Estimates for ideal, clean interfaces

Formula	Theory	Ideal work of separation [J/m^2]
NdRhO3 (100) [Pnma] deposited on aluminum phosphide (110) [F-43m]	ML-predicted r²SCAN+rVV10	2.44
Pm-3m LuMg(100) on P63/mmc Ti(0001)	ML-predicted r²SCAN+rVV10	3.14